Surrogate-model predictions

m-HfO2, P on O's site next to Ta on Hf's site by estimated HSE06 -> binding energy (positive if they attract) (Fermi level at the conduction band's bottom) 0.34 eV
alpha-quartz SiO2 [P3221], nearest-neighbor pair of a Na_i interstitial and an extra, interstitial H atom by ML-HSE06 -> binding energy in the neutral charge state 4.47 eV
monoclinic ZrO2, Ta substituting for Zr and one W atom in place of a host Zr atom on neighbouring sites by surrogate HSE06 -> pair binding energy (Ta_Zr(0) + W_Zr(0) → Ta_Zr–W_Zr(0)) 0.14 eV
cubic BN, Ga on B's site next to a vacancy of B by surrogate HSE06 -> neutral binding energy 0.65 eV
zinc-blende GaSb, one K atom in place of a host Ga atom and one Be atom in place of a host Ga atom side by side by ML-predicted HSE06 -> binding energy (positive if they attract) (between neutral defects) 0.51 eV
4H-SiC, nearest-neighbour configuration of one B atom in place of a host C atom and one Na atom in an interstitial position by ML-predicted HSE06 -> binding energy when E_F lies at the valence band's top 0.37 eV
wurtzite ZnO, sulfur on the oxygen site beside potassium at a zinc site by ML-predicted HSE06 -> complex binding energy, K_Zn(+1) + S_O(0) → K_Zn–S_O(+1) 1.44 eV
litharge-type SnO, Co interstitial beside C at an O site by surrogate HSE06 -> binding energy of the complex formed via C_O(0) + Co_i(+1) → C_O–Co_i(+1) 0.59 eV
beta-Ga2O3, In-on-Ga substitution directly beside substitutional B on the Ga site by surrogate HSE06 -> fixed-charge binding energy (q = +1) 0.16 eV
zinc-blende AlAs [F-43m], Cr at an interstitial site as a nearest neighbour of substitutional Be on the Al site by ML-HSE06 -> neutral-state association energy 2.11 eV
bixbyite Y2O3, La_Y-Ta_Y complex by ML-HSE06 -> energy released by the reaction La_Y(0) + Ta_Y(+1) → La_Y–Ta_Y(+1) 0.19 eV
wurtzite BeO, nearest-neighbor pair of the oxygen vacancy and an indium atom occupying a beryllium site by surrogate HSE06 -> binding energy with the Fermi level at the valence band's top -0.77 eV
corundum (Al2O3), Ca replacing an Al atom paired with an extra, interstitial Na atom by ML-estimated HSE06 -> binding energy (positive if they attract) (between neutral defects) 7.62 eV
silicon, K_i-O_i pair by ML-HSE06 -> binding energy with the Fermi level at mid-gap 0.38 eV
wurtzite AlN [P63mc], substitutional Mo on the Al site directly beside a single Mn atom replacing Al by ML-estimated HSE06 -> energy gain upon Mn_Al(-1) + Mo_Al(-1) → Mn_Al–Mo_Al(-2) -0.04 eV
HfZrO4 [Pc], Ta-on-Zr substitution adjacent to a single Mg atom replacing Hf, an ordered alloy by ML-HSE06 -> pair binding energy (Mg_Hf(-2) + Ta_Zr(+1) → Mg_Hf–Ta_Zr(-1)) 0.48 eV
cuprite (Cu2O), extra C atom between lattice sites adjacent to Na on the Cu sublattice by ML-HSE06 -> pair binding energy for a Fermi level at mid-gap 0.46 eV
diamond-cubic Ge [Fd-3m], As in place of one Ge atom paired with a Ge atom at an interstitial site by ML-estimated HSE06 -> energy released by the reaction As_Ge(+1) + Ge_i(0) + e⁻ → As_Ge–Ge_i(0) 0.52 eV
diamond, chlorine on the carbon site paired with platinum at a carbon site by ML-predicted HSE06 -> energy gain upon Cl_C(+1) + Pt_C(-1) → Cl_C–Pt_C(0) 4.74 eV
zircon, ZrSiO4, Ti_Si substitutional defect with S substituting for O as its nearest neighbour by estimated HSE06 -> binding energy of the complex formed via S_O(0) + Ti_Si(0) → S_O–Ti_Si(0) 0.18 eV
zinc-blende InP, Se occupying one P site as a nearest neighbour of one Zr atom in place of a host In atom by estimated HSE06 -> binding energy for all-neutral constituents -0.38 eV
cubic BAs, nearest-neighbor pair of Ta at a B site and Li replacing a B atom by surrogate HSE06 -> binding energy of the neutral pair 2.49 eV
wurtzite GaN [P63mc], C_Ga-Ti_Ga complex by estimated HSE06 -> complex binding energy with E_F at mid-gap 0 eV
zinc-blende GaAs, complex of the Te_As substitutional defect and the Cu_i defect at nearest-neighbour separation by ML-predicted HSE06 -> binding energy (positive if they attract) (Te_As(+1) + Cu_i(-1) → Te_As–Cu_i(0)) 0.54 eV